At the ML-r2SCAN meta-GGA level, As1 P1 Si1 Zn1 in Cc, no. 9 shows a frequency of the highest polar LO mode of 484 cm^-1.
At the ML-r2SCAN meta-GGA level, Dy2 O13 Te5 in P-1, no. 2 shows a frequency of the highest polar LO mode of 827 cm^-1.
At the ML-r2SCAN meta-GGA level, B2 H2 In2 K2 O18 Pa4 in P-1, no. 2 shows a frequency of the highest polar LO mode of 3484 cm^-1.
At the ML-r2SCAN+U and HSE06 level, Ni2As2O7 in P21/c shows a frequency of the highest polar LO mode of 977 cm^-1.
At the ML-r2SCAN and r2SCAN+rVV10 level, Ba2TeP2S7 in I212121 shows a frequency of the highest polar LO mode of 604 cm^-1.
According to ML-r2SCAN+U and HSE06, K1 Li1 Mn1 O2 in C2/m, no. 12 has a frequency of the highest polar LO mode of 649 cm^-1.
According to ML-r2SCAN meta-GGA, Be1 S2 Zn1 in P3121, no. 152 has a frequency of the highest polar LO mode of 608 cm^-1.
At the ML-r2SCAN+rVV10 and r2SCAN level, Cl17 Cs3 Ge2 Sn5 in P1, no. 1 shows a frequency of the highest polar LO mode of 304 cm^-1.
According to ML-r2SCAN and r2SCAN+rVV10, O1 Se7 Sn1 Te7 in Pnma, no. 62 has a frequency of the highest polar LO mode of 481 cm^-1.
At the ML-r2SCAN meta-GGA level, Ba2 F6 Ge1 O1 in C2, no. 5 shows a frequency of the highest polar LO mode of 833 cm^-1.
According to ML-r2SCAN+rVV10 and r2SCAN, dipotassium disulfide in P-62m, no. 189 has a frequency of the highest polar LO mode of 372 cm^-1.
According to ML-r2SCAN meta-GGA, Al5 Ir3 O12 in Ia-3d, no. 230 has a frequency of the highest polar LO mode of 830 cm^-1.
At the ML-r2SCAN meta-GGA level, Y2NBr3 in P-3 shows a frequency of the highest polar LO mode of 596 cm^-1.
At the ML-r2SCAN and r2SCAN+rVV10 level, Na2 O8 Pd1 S2 in P-1, no. 2 shows a frequency of the highest polar LO mode of 1293 cm^-1.
According to ML-r2SCAN meta-GGA, Lu3 O14 Sc1 Zr4 in P-3c1, no. 165 has a frequency of the highest polar LO mode of 735 cm^-1.
According to ML-r2SCAN meta-GGA, YTaO4 in P21/c has a frequency of the highest polar LO mode of 820 cm^-1.
According to ML-r2SCAN and r2SCAN+rVV10, NaMgScTeSe2 in R-3m has a frequency of the highest polar LO mode of 317 cm^-1.
At the ML-r2SCAN+rVV10 and r2SCAN level, Al7 Te10 in R32, no. 155 shows a frequency of the highest polar LO mode of 376 cm^-1.
According to ML-r2SCAN+U and HSE06, magnesium antimonate in P-31m, no. 162 has a frequency of the highest polar LO mode of 726 cm^-1.
At the ML-r2SCAN meta-GGA level, B6 Ba6 Dy1 O18 Sc1 in R-3, no. 148 shows a frequency of the highest polar LO mode of 1324 cm^-1.
According to ML-r2SCAN meta-GGA, TbCuS2 in P21/c has a frequency of the highest polar LO mode of 327 cm^-1.
According to ML-r2SCAN and r2SCAN+rVV10, Ge2 In4 Na2 Te11 in Pnma, no. 62 has a frequency of the highest polar LO mode of 239 cm^-1.
At the ML-r2SCAN+rVV10 and r2SCAN level, Ni1 O3 Zr1 in R-3, no. 148 shows a frequency of the highest polar LO mode of 703 cm^-1.
At the ML-r2SCAN and r2SCAN+rVV10 level, Ag1 Al1 Se3 Zn1 in Cm, no. 8 shows a frequency of the highest polar LO mode of 408 cm^-1.
According to ML-r2SCAN and HSE06, Be1 Cu3 F2 H6 O6 in R-3m, no. 166 has a frequency of the highest polar LO mode of 3727 cm^-1.
According to ML-r2SCAN+rVV10 and r2SCAN, Ag3 B5 Na2 S10 in P2221, no. 17 has a frequency of the highest polar LO mode of 885 cm^-1.
At the ML-r2SCAN meta-GGA level, chalcopyrite BeGeN2 shows a frequency of the highest polar LO mode of 941 cm^-1.
According to ML-r2SCAN meta-GGA, O5 Pb3 Sc2 Se1 in P4/mmm, no. 123 has a frequency of the highest polar LO mode of 656 cm^-1.
At the ML-r2SCAN meta-GGA level, O12 Ti3 Y4 in R-3, no. 148 shows a frequency of the highest polar LO mode of 777 cm^-1.
According to ML-r2SCAN+U and HSE06, Be3 O16 Ru9 in P-4m2, no. 115 has a frequency of the highest polar LO mode of 822 cm^-1.
At the ML-r2SCAN+rVV10 and r2SCAN level, hafnium molybdate in C2/m, no. 12 shows a frequency of the highest polar LO mode of 1024 cm^-1.
At the ML-r2SCAN and r2SCAN+rVV10 level, As2 Ba1 Ca2 in P-3m1, no. 164 shows a frequency of the highest polar LO mode of 245 cm^-1.